# Machine-learning estimates for materials that may not exist (not calculations)

tetragonal Rb₂AsPF₈ in P4/mbm / ML-r2SCAN+U / hole effective mass m_p*: 4.7 m0
monoclinic Be₅AsO₆ in P2/m / ML-r2SCAN+U / formation enthalpy: -2.55 eV atom⁻¹